| Compound | Symmetry | System | Theory | Result |
|---|---|---|---|---|
| Si13Sn3Sr2V15 | #69 | - | ML-DFT-r2SCAN | plasma frequency 1.77 eV |
| U4Hf3P8 | R-3m | (10-17) surface | an ML model of the study of adsorption in HSE06 (starting from r2SCAN's structures) | H adsorption energy (HSE06) -0.23 eV |